Surrogate-model predictions

Crystal  Method  Remark  Work of separation (WoS) [J/m²]
CuInS2(101) with a ScGe(001) overlayer  surrogate r²SCAN+rVV10  this method failed a lab check: work of separation  1.5
CaAg(010) with a CoSi(111) overlayer  surrogate r²SCAN+rVV10  -  2.4
Li2Te(111) with a cubic CdS(111)A overlayer  surrogate r²SCAN+rVV10  -  0.7
TmMg(110) with a W2C(010) overlayer  surrogate r²SCAN+rVV10  -  3.9
Fm-3m YB12(110) on F-43m ZnS(110)  surrogate r²SCAN+rVV10  this method failed a lab check: work of separation  1.7
Nb3Ge(110) with a V3Sn(100) overlayer  surrogate r²SCAN+rVV10  -  4.3
Nd2O2Se(0001) with a Ca3SiO(110) overlayer  surrogate r²SCAN+rVV10  -  0.9
Si(111) with a HfRu(111) overlayer  surrogate r²SCAN+rVV10  this method failed a lab check: work of separation  4.2
Cu2SnS3(010) with a Bi(0001) overlayer  surrogate r²SCAN+rVV10  this method failed a lab check: work of separation  0.6
Nb2AlC(0001) with a ZrW2(110) overlayer  surrogate r²SCAN+rVV10  -  4.8
NaTmS2(10-14) with a Nb2Se(001) overlayer  surrogate r²SCAN+rVV10  this method failed a lab check: work of separation  0.8
SnO2(101) with a Pd(110) overlayer  surrogate r²SCAN+rVV10  this method failed a lab check: work of separation  2